## SrGeSO6 (P312)
ML-r2SCAN results
m*_pol (electron): 1.0 m0

## AgBiSnSe3 (Pnma, orthorhombic)
ML-r²SCAN+rVV10 results
hole effective mass along the c axis: 1.0 m0